Estimated by a model fitted to DFT

Nb5Se4 (100) (I4/m) deposited on Nb3Se4 (10-10) (P63/m)
functional: ML-r2SCAN+rVV10
work of separation: 1.5 J/m²

Zr5Te4 (100) (I4/m) deposited on WSi2 (001) (I4/mmm)
functional: ML-r2SCAN+rVV10
work of separation: 1.1 J/m²

I4/mmm NbGa3(112) on P3221 SiO2(10-10)
functional: ML-r2SCAN+rVV10
remark: this method failed a lab check: work of separation
work of separation: 2.4 J/m²

Lu (0001) (P63/mmc) deposited on AlP (110) (F-43m)
functional: ML-r2SCAN+rVV10
remark: this method failed a lab check: work of separation
work of separation: 2.3 J/m²

Pnnm Ti2Se(010) on Pm-3n Mo3Si(111)
functional: ML-r2SCAN+rVV10
work of separation: 3.9 J/m²

P-62m TaN(10-10) on I-42d AgAlSe2(103)
functional: ML-r2SCAN+rVV10
remark: this method failed a lab check: work of separation
work of separation: 2.2 J/m²

KMgF3 (110) (Pm-3m) deposited on LaCuOSe (100) (P4/nmm)
functional: ML-r2SCAN+rVV10
work of separation: 0.9 J/m²

ScB2 (11-20) (P6/mmm) deposited on YN (100) (Fm-3m)
functional: ML-r2SCAN+rVV10
remark: this method failed a lab check: work of separation
work of separation: 1.9 J/m²